# A fitted model's guesses for materials that may not exist (not first-principles results)

Calculations on the (110) surface of Be3GePN5 (Pna21) (from the bulk band edges) with ML-hybrid DFT (HSE06) yield a VBM depth below vacuum of 7.20 eV.

Calculations on a (001) slab of Y3Nb2Cr2BC6 (P-1, #2) with ML-DFT (r2SCAN) yield a surface energy σ of 1.72 J m-2.

With ML-r²SCAN+rVV10, we obtain for Ag2GeTeSe2 (Cc, #9) a bulk modulus K of 44.8 GPa.

With ML-r²SCAN+U, we obtain for Cs12Nb4O17 (R-3m, #166) an elastic shear modulus of 8.9 GPa.

Calculations on Ba4FeTaO8 (Cmmm) with ML-DFT (r2SCAN) yield a bulk modulus K of 110 GPa.

Calculations on the 4H-SiC(0001)/WNi4 interface with ML-r²SCAN with HSE06 band edges (remark: this method failed a lab check) yield a Schottky barrier to the conduction band of 1.52 eV.

With an ML model of a learned potential, we obtain for amorphous Si72La28 oxide a mass density (ρ) of 3.43 g/cm³.

Calculations on amorphous La-Zr-Nb-O (cation ratio La:Zr:Nb = 52:46:2) with ML-r²SCAN+rVV10 (remark: a learned potential made the glass) yield an energy of formation of -3.72 eV/atom.

Calculations on V(110) in contact with scheelite-type CaMoO4(112) with ML-r²SCAN+rVV10 with HSE06 band edges yield a Schottky barrier to the conduction band of 0.60 eV.

Calculations on La2ZrMg (Imm2, #44) with ML-DFT (r2SCAN) yield a formation energy from the elements of 0.05 eV/atom.

Calculations on L21 DyCu2In with ML-DFT (r2SCAN) yield an elastic shear modulus of 43.9 GPa.

With ML-r²SCAN+rVV10 with HSE06 band edges, we obtain for ScAs(100) [Fm-3m] deposited on SnO2(110) [P4_2/mnm] (remark: this method failed a lab check) a Schottky barrier to the conduction band of -0.35 eV.